| compound | functional | remark | refractive index (633 nm) |
|---|---|---|---|
| a-Hf15.8In14.6Mg8.1O61.5 | ML-r2SCAN with HSE06's shift | a learned potential made the glass; this method failed a lab check | 2.017 |
| a-Al34.7Ba6.6O58.7 | ML-r2SCAN with HSE06's shift | a learned potential made the glass; this method failed a lab check | 1.675 |
| a-Si33.2Mg6.8O33.6N26.4 | ML-r2SCAN with HSE06's shift | a learned potential made the glass; this method failed a lab check | 1.752 |
| amorphous Bi49Si24La21Nb6 oxide | ML-r2SCAN with HSE06's shift | a learned potential made the glass; this method failed a lab check | 2.123 |
| a-Hf29.3Sr13.2O28.7N28.7 | ML-r2SCAN with HSE06's shift | a learned potential made the glass; this method failed a lab check | 2.282 |
| a-Hf27.7La3Ti3O66.2 | ML-r2SCAN with HSE06's shift | a learned potential made the glass; this method failed a lab check | 2.107 |
| amorphous B68Al17N15 oxide | ML-r2SCAN with HSE06's shift | a learned potential made the glass; this method failed a lab check | 1.545 |
| a-IGZO (In:Zn:Ga = 52:28:20) | ML-r2SCAN with HSE06's shift | a learned potential made the glass; this method failed a lab check | 2.086 |
| amorphous B51Ta23Si22Zr4 oxide | ML-r2SCAN with HSE06's shift | a learned potential made the glass; this method failed a lab check | 1.669 |
| a-Si23.6B7.6Sr5.1O63.7 | ML-r2SCAN with HSE06's shift | a learned potential made the glass; this method failed a lab check | 1.513 |
| amorphous Ta84Zn16 oxide | ML-r2SCAN with HSE06's shift | a learned potential made the glass; this method failed a lab check | 2.098 |
| amorphous Si94Cu3B3 oxynitride with 46% N | ML-r2SCAN with HSE06's shift | a learned potential made the glass; this method failed a lab check | 1.744 |
| amorphous Zn57Fe35In8 oxide | ML-r2SCAN with HSE06's shift | a learned potential made the glass; this method failed a lab check | 2.067 |
| a-Al14.3Si11.1Ti10.4O64.3 | ML-r2SCAN with HSE06's shift | a learned potential made the glass; this method failed a lab check | 1.788 |
| amorphous Hf45Al44Si11 oxide | ML-r2SCAN with HSE06's shift | a learned potential made the glass; this method failed a lab check | 1.870 |
| amorphous Ta78Ti11Ge11 oxide | ML-r2SCAN with HSE06's shift | a learned potential made the glass; this method failed a lab check | 2.086 |
| a-Zr13.3Hf11.6Al10.2O65 | ML-r2SCAN with HSE06's shift | a learned potential made the glass; this method failed a lab check | 2.039 |
| a-Ca17.6Si11.4Hf10.2O60.8 | ML-r2SCAN with HSE06's shift | a learned potential made the glass; this method failed a lab check | 1.773 |
| amorphous Si85B11Al4 oxynitride with 43% N | ML-r2SCAN with HSE06's shift | a learned potential made the glass; this method failed a lab check | 1.711 |
| a-Si35.7La2.4Sr2.4O23.2N36.2 | ML-r2SCAN with HSE06's shift | a learned potential made the glass; this method failed a lab check | 1.869 |
| amorphous tungsten-hydrogen (55 at.% W and 45 at.% H, density 1.818 g/cm³) | ML-r2SCAN with HSE06's shift | a learned potential made the glass; this method failed a lab check | 2.462 |
| a-Al25.7Pb17.9O56.4 | ML-r2SCAN with HSE06's shift | a learned potential made the glass; this method failed a lab check | 2.013 |
| amorphous Hf65Mg20Ni15 oxide | ML-r2SCAN with HSE06's shift | a learned potential made the glass; this method failed a lab check | 2.029 |
| a-B18.1Si15.7Ta3.1Zr2.4O39.4N21.2 | ML-r2SCAN with HSE06's shift | a learned potential made the glass; this method failed a lab check | 1.759 |